Estimates for ideal, clean interfaces

When P63/mmc Pm(0001) on P63/mmc Os(10-10) is calculated with ML-r²SCAN+rVV10, the interfacial work of separation is 4.1 J/m2. We ran ML-r²SCAN+rVV10 on rhombohedral BaGeF6(11-20) covered by orthorhombic CaAg(010) (remark: this method failed a lab check: work of separation) and found that its interfacial work of separation is 0.7 J/m2. We ran ML-r²SCAN+rVV10 on Cmcm InI(010) on Imm2 SrSi6N8(100) and found that its interfacial work of separation is 1.1 J/m2. When trigonal La2O2S(0001) covered by orthorhombic Ta3N5(001) is calculated with ML-r²SCAN+rVV10, the interfacial work of separation is 1.9 J/m2. We ran ML-r²SCAN+rVV10 on tetragonal InGaSb2(100) [zincblende (110)] covered by orthorhombic Ba5Sb4(201) and found that its interfacial work of separation is 1 J/m2. When trigonal Se(10-10) covered by orthorhombic Ni3B(010) is calculated with ML-r²SCAN+rVV10 (remark: this method failed a lab check: work of separation), the interfacial work of separation is 3.4 J/m2. When tetragonal GeO2(100) covered by tetragonal HfH2(101) is calculated with ML-r²SCAN+rVV10 (remark: this method failed a lab check: work of separation), the interfacial work of separation is 2.3 J/m2. We ran ML-r²SCAN+rVV10 on a Tl(0001) coating on LaScO3(100) (remark: this method failed a lab check: a work of adhesion's change between two substrates) and found that its interfacial work of separation is 0.6 J/m2. We ran ML-r²SCAN+rVV10 on monoclinic Cu2SnS3(010) covered by hexagonal Hf5Si3(10-10) (remark: this method failed a lab check: work of separation) and found that its interfacial work of separation is 3.3 J/m2.